Learned estimates of DFT results (not simulated directly)

crystal & space group & system & functional & remark & result \\
\hline
Ba₃₁YO₃₁N(100) & C2/m, No. 12 & from the bulk band edges & ML-HSE06 & - & valence band maximum below the vacuum level 2.53 eV \\
Ca₃Hg₃Sb₅Br₇ & R32, No. 155 & - & ML-r²SCAN+rVV10 & - & effective mass of a hole (m*_h) 0.79 m_e \\
RbNpO₂(NO₃)₃ & R3̄c, No. 167 & - & ML-r²SCAN+U & - & rigidity modulus 5.3 GPa \\
Al0.75Ga0.25As/Zn0.9375Mg0.0625S0.75Te0.25 on GaAs(001) & - & - & ML-HSE06 with spin–orbit coupling & this method failed a lab check & valence band offset of the first layer with respect to the second layer 0.41 eV \\
MgZn₄S₅ & P3m1, No. 156 & - & ML-r²SCAN+rVV10 & without LO-TO splitting & maximum zone-center phonon frequency (no LO-TO splitting) 413 1/cm \\
Tl (0001) on a KCl (110) substrate & - & - & ML-r²SCAN+rVV10 & this method failed a lab check & work of separation 0.26 J/m^2 \\
Rb2ZrO3 & C2/c & - & ML-PBE0 & without LO-TO splitting & maximum zone-center phonon frequency (no LO-TO splitting) 759 1/cm \\
cesium hexabromohafnate & Fm3̄m, No. 225 & - & ML-HSE06 & - & estimated VBM–CBM gap 4.41 eV \\